## AuRh2Zn3 (space group P2_1/m)
ML-DFT-r2SCAN results
lowest plasmon excitation energy: 14.4 eV

## W2RuPdTi (space group P4/mmm)
ML-DFT-r2SCAN results
lowest plasmon excitation energy: 12.3 eV

## Pd5Sb2Sn (space group C2)
ML-DFT-r2SCAN results
lowest plasmon excitation energy: 14.2 eV

## In12TaRh3 (space group P4/mmm)
ML-DFT-r2SCAN results
lowest plasmon excitation energy: 12.6 eV

## CaMg4Mo (space group Pmma)
ML-DFT-r2SCAN results
lowest plasmon excitation energy: 11.0 eV

## TeNb2 (space group Cmmm)
ML-DFT-r2SCAN results
lowest plasmon excitation energy: 20.2 eV

## La6GaBi2 (space group C2/m)
ML-r²SCAN+rVV10 results
lowest plasmon excitation energy: 11.6 eV

## NiRhZr (space group P-62m)
ML-DFT-r2SCAN results
lowest plasmon excitation energy: 12.2 eV